Formula & Theory & Remark & Result \\
\hline
GaAs/Cd$_{0.625}$Zn$_{0.375}$S heterojunction on a (001) GaAs substrate & ML-HSE06 + spin-orbit coupling & this method failed a lab check & CBO (Zn$_{0.375}$Cd$_{0.625}$S relative to GaAs) -0.33 eV \\
Al$_{0.9375}$In$_{0.0625}$P/AlP$_{0.5625}$As$_{0.4375}$ heterojunction on a (001) GaAs substrate & ML-HSE06 + spin-orbit coupling & this method failed a lab check & CBO (AlAs$_{0.4375}$P$_{0.5625}$ relative to In$_{0.0625}$Al$_{0.9375}$P) 0.11 eV \\
Al$_{0.1875}$Ga$_{0.8125}$As$_{0.375}$Sb$_{0.625}$/Zn$_{0.6875}$Hg$_{0.3125}$Se heterojunction on a (001) InP substrate & ML-HSE06 + spin-orbit coupling & this method failed a lab check & CBO (Hg$_{0.3125}$Zn$_{0.6875}$Se relative to Al$_{0.1875}$Ga$_{0.8125}$As$_{0.375}$Sb$_{0.625}$) -0.69 eV \\
In$_{0.1875}$Ga$_{0.8125}$As$_{0.3125}$P$_{0.6875}$/HgS$_{0.125}$Se$_{0.5}$Te$_{0.375}$ heterojunction on a (001) GaAs substrate & ML-HSE06 + spin-orbit coupling & this method failed a lab check & CBO (HgS$_{0.125}$Se$_{0.5}$Te$_{0.375}$ relative to In$_{0.1875}$Ga$_{0.8125}$As$_{0.3125}$P$_{0.6875}$) -1.24 eV \\
In$_{0.9375}$Al$_{0.0625}$As$_{0.6875}$Sb$_{0.3125}$/Al$_{0.875}$In$_{0.125}$As heterojunction on a (001) In$_{0.34}$Al$_{0.66}$As substrate & ML-HSE06 + spin-orbit coupling & this method failed a lab check & CBO (In$_{0.125}$Al$_{0.875}$As relative to In$_{0.9375}$Al$_{0.0625}$As$_{0.6875}$Sb$_{0.3125}$) 0.67 eV \\
Ge$_{0.21875}$Si$_{0.78125}$/ZnSe$_{0.9375}$S$_{0.0625}$ heterojunction on a (001) Si$_{0.5}$Ge$_{0.5}$ substrate & ML-HSE06 + spin-orbit coupling & this method failed a lab check & CBO (ZnS$_{0.0625}$Se$_{0.9375}$ relative to Si$_{0.78125}$Ge$_{0.21875}$) 0.36 eV \\
GaSb/In$_{0.625}$Al$_{0.3125}$Ga$_{0.0625}$As$_{0.5}$P$_{0.5}$ heterojunction on a (001) In$_{0.875}$Al$_{0.125}$As substrate & ML-HSE06 + spin-orbit coupling & this method failed a lab check & CBO (In$_{0.625}$Al$_{0.3125}$Ga$_{0.0625}$As$_{0.5}$P$_{0.5}$ relative to GaSb) -0.37 eV \\
Sn/MgSe$_{0.875}$S$_{0.125}$ heterojunction on a (001) In$_{0.75}$Al$_{0.25}$As substrate & ML-HSE06 + spin-orbit coupling & this method failed a lab check & CBO (MgS$_{0.125}$Se$_{0.875}$ relative to Sn) 0.53 eV \\